# Estimates from a network trained on simulations for known or invented materials (not simulated directly)

## MgAuGa2(111) surface (P4/mmm, tetragonal)
ML-r²SCAN results
O adsorption energy (r2SCAN): -0.7 eV

## V5B2Sb (I4/mcm), (112) surface
ML-r²SCAN results
H adsorption energy (r2SCAN): -1.3 eV

## ZnTi6N4(0001) surface (P-3m1, trigonal)
ML-RPBE results
hydrogen adsorption energy calculated with the RPBE functional: -1.2 eV

## BiSc3F6(011) surface (Cmcm, orthorhombic)
an ML model of the study of adsorption in HSE06 (starting from r²SCAN+rVV10's structures) results
CO adsorption energy (HSE06): -0.6 eV

## La5Sc10Te8S4(10-10) surface (P3, trigonal)
ML-RPBE results
hydrogen adsorption energy calculated with the RPBE functional: -1.0 eV

## LaHfAsS2(210) surface (Pnma, orthorhombic)
an ML model of the study of adsorption in HSE06+D4 (starting from r²SCAN's structures) results
HSE06+D4 adsorption energy of nitrogen: 0.7 eV

## NiP2O7(01-12) surface (R-3, rhombohedral)
ML-r²SCAN results
ΔE_OH* (r2SCAN): 1.4 eV

## Ba4Ni2Ru3W3O18(131) surface (Cmcm, orthorhombic)
an ML model of the study of adsorption in HSE06+D4 (starting from r²SCAN's structures) results
energy of adsorption of OH from the D4-corrected HSE06 hybrid functional: -0.9 eV